# A fitted model's guesses for possibly hypothetical materials (not simulated directly)

Calculations on the calcium magnesium nickel germanide CaMgNiGe2 (I-4m2) with ML-r2SCAN yield an imaginary dielectric function ε_2 (interband only) at 1.5 eV of 12.2.

Calculations on CoNRuSi (P4/nmm) with ML-r2SCAN yield an imaginary dielectric function ε_2 (interband only) at 1.5 eV of 20.6.

Calculations on the nickel copper oxide Ni9Cu2O (P4/mmm) with ML-r2SCAN yield an imaginary dielectric function ε_2 (interband only) at 1.5 eV of 27.1.

Calculations on Sr2Au2Bi3 intermetallic (C2/m) with ML-r2SCAN+rVV10 yield an imaginary dielectric function ε_2 (interband only) at 1.5 eV of 24.8.

With ML-r2SCAN, we obtain for Y8PdGa2 (C2/m) an imaginary dielectric function ε_2 (interband only) at 1.5 eV of 24.5.

With ML-r2SCAN+rVV10, we obtain for the hafnium selenide Hf2Se (P4/nmm) an imaginary dielectric function ε_2 (interband only) at 1.5 eV of 15.9.

Calculations on BaSrMg2 intermetallic (Pmc21) with ML-r2SCAN yield an imaginary dielectric function ε_2 (interband only) at 1.5 eV of 13.0.

Calculations on Zr2Cu2Sn intermetallic (P4/mbm) with ML-r2SCAN yield an imaginary dielectric function ε_2 (interband only) at 1.5 eV of 26.0.

Calculations on Y2Mg3Pd intermetallic (C2/m) with ML-r2SCAN yield an imaginary dielectric function ε_2 (interband only) at 1.5 eV of 17.6.

With ML-r2SCAN, we obtain for Ag5In2Mg2Pt6Ti3 (P-6m2) an imaginary dielectric function ε_2 (interband only) at 1.5 eV of 28.9.

Calculations on Sc9Mg5Ni4 intermetallic (P4/mmm) with ML-r2SCAN yield an imaginary dielectric function ε_2 (interband only) at 1.5 eV of 17.5.

Calculations on Hf9P3Te4 (F-43m) with ML-r2SCAN yield an imaginary dielectric function ε_2 (interband only) at 1.5 eV of 22.6.